Learned estimates of DFT results (not first-principles results).

- Pt3Sn(111) bonded to YF3(001): ML-r2SCAN+rVV10 with HSE06 band edges electron barrier 4.96 eV
- Ru(0001) bonded to ZrO2-ended BaZrO3(001): ML-r2SCAN+rVV10 with HSE06 band edges electron barrier 1.79 eV
- TiN(001) bonded to MoO3(100): ML-r2SCAN+rVV10 with HSE06 band edges electron barrier 0.37 eV
- Ag(001) bonded to LiAlO2(100): ML-r2SCAN+rVV10 with HSE06 band edges electron barrier 2.30 eV
- K(110) on CaF2(110) (fluorite structure): ML-r2SCAN+rVV10 with HSE06 band edges electron barrier 2.00 eV
- Al(111) bonded to PbWO4(001): ML-r2SCAN+rVV10 with HSE06 band edges electron barrier 0.95 eV
- Ag(001) on Bi2O3(−101) (bismite structure): ML-r2SCAN+rVV10 with HSE06 band edges electron barrier 1.43 eV
- Zr(0001) on Li2O(111) (antifluorite structure): ML-r2SCAN+rVV10 with HSE06 band edges electron barrier 3.88 eV
- CuAu(101) bonded to Sr-ended SrHfO3(101): ML-r2SCAN+rVV10 with HSE06 band edges electron barrier 2.98 eV
- Pt(111) bonded to anatase-type TiO2(001): ML-r2SCAN+rVV10 with HSE06 band edges electron barrier 0.76 eV
- Pd(111) bonded to ScPO4(100): ML-r2SCAN+rVV10 with HSE06 band edges electron barrier 2.67 eV
- Ag(001) bonded to SrF2(110): ML-r2SCAN+rVV10 with HSE06 band edges electron barrier 4.03 eV